Surrogate-model predictions

{"compound": "Si3N4", "system": "interstitially diffusing Ga, q = -1, β-phase", "method": "ML-predicted HSE06", "migration energy [eV]": 0.19}
{"compound": "hexagonal GeO2", "system": "nearest-neighbour pair of a single Be atom replacing Ge and substitutional La on the Ge site", "method": "estimated HSE06", "remark": "shallow levels aren't counted", "(-1/-2) level measured from the valence band maximum [eV]": 3.73}
{"compound": "beta-Ga2O3", "space_group": "C2/m", "system": "N on O's site next to Y on Ga's site", "method": "surrogate HSE06", "remark": "shallow levels aren't counted", "ε(+1/0) referenced to the valence band edge [eV]": 1.77}
{"compound": "θ-Al2O3", "system": "Ru interstitial, q = +3", "method": "ML-r2SCAN", "rate-limiting migration barrier [eV]": 1.48}